Se<sub>0.48</sub>Sb<sub>0.26</sub>Ge<sub>0.26</sub> glass by ML-r2SCAN with HSE06's shift (remark: a learned potential made the glass; this method failed a lab check) -> predicted Tauc band gap 0.82 eV